Crystal	Functional	Interface energy per unit area [J m-2]
LaC2/AlP(001) Schottky junction	ML-r²SCAN	-0.07